Predictions of a model fitted to DFT for possibly hypothetical materials (not simulated directly)

AlAgPb2F10·2H2O (No. 1) | ML-DFT-HSE06 | estimated Eg: 4.99 eV
NaBeCrS3 (No. 63) | ML-DFT-HSE06 | estimated Eg: 2.33 eV
BaSrAlRuO6 (C2) | ML-DFT-HSE06 | estimated Eg: 2.16 eV
SrTi2O5 (Pbam) | ML-HSEsol | estimated Eg: 4.12 eV
InCS (No. 187) | ML-DFT-HSE06 | estimated Eg: 0.40 eV
KAgTa2C4O14 (No. 4) | ML-HSEsol | estimated Eg: 4.47 eV
AgBe2AlTe4 (No. 121) | ML-GW (G₀W₀@r²SCAN) | estimated Eg: 2.76 eV
Na4In4Si19 (No. 217) | ML-DFT-HSE06 | estimated Eg: 0.85 eV
TiGeRuO6 (No. 14) | ML-DFT-HSE06 | estimated Eg: 1.81 eV
PdGa15Bi8As8 (No. 5) | ML-DFT-HSE06 | estimated Eg: 0.00 eV
Hf4Ge3SiO16 (No. 111) | ML-DFT-HSE06 | estimated Eg: 6.29 eV
YInS3 (No. 11) | ML-G0W0 with spin-orbit coupling | estimated Eg: 3.53 eV
CaHg2Zn2Te5 (No. 119) | ML-GW (G₀W₀@r²SCAN) | estimated Eg: 1.37 eV
CaGa2AsO6 (No. 15) | ML-DFT-HSE06 | estimated Eg: 2.05 eV
Bi12PdSe4S16 (P21/m) | ML-DFT-HSE06 | estimated Eg: 0.78 eV
Ca3Al4O9 (Cmm2) | ML-DFT-HSE06 | estimated Eg: 5.77 eV
YPt2Ag3 (No. 44) | ML-DFT-HSE06 | estimated Eg: 0.00 eV
TiTe7S8O32 (P1) | ML-DFT-HSE06 | estimated Eg: 3.75 eV
CsSbAs (No. 82) | ML-DFT-HSE06 | estimated Eg: 1.43 eV
PbZnH6F12 (No. 148) | ML-DFT-HSE06 | estimated Eg: 5.30 eV
KVO3 (potassium vanadium trioxide) (No. 57) | ML-DFT-HSE06 | estimated Eg: 4.68 eV
K2PuTe3Ir2Se6 (No. 4) | ML-DFT-HSE06 | estimated Eg: 1.07 eV
MgBe19Te11Se9 (P21) | ML-DFT-HSE06 | estimated Eg: 3.09 eV
anti-K2NiF4-type Ca4P2O | ML-DFT-HSE06 | estimated Eg: 2.08 eV
ZnAl2SiSb4 (No. 82) | ML-G0W0 with spin-orbit coupling | estimated Eg: 1.23 eV
RbY(SO4)2 (No. 147) | ML-HSEsol | estimated Eg: 7.62 eV
Na3Sc2(BO3)3 (No. 167) | ML-DFT-HSE06 | estimated Eg: 5.74 eV
Pr2TeO6 (P212121) | ML-DFT-HSE06 (remark: 4f levels left out) | estimated Eg: 5.04 eV
BaMn4As2Te2 (I4/mmm) | ML-DFT-HSE06 | estimated Eg: 1.26 eV
Cu2HgGeTe2Pb2S6 (No. 5) | ML-DFT-HSE06 | estimated Eg: 1.03 eV
Ra2HfSi8O20 (No. 97) | ML-PBE0 | estimated Eg: 7.34 eV
YLuO3 (I41/amd) | ML-GW (G₀W₀@r²SCAN) | estimated Eg: 5.46 eV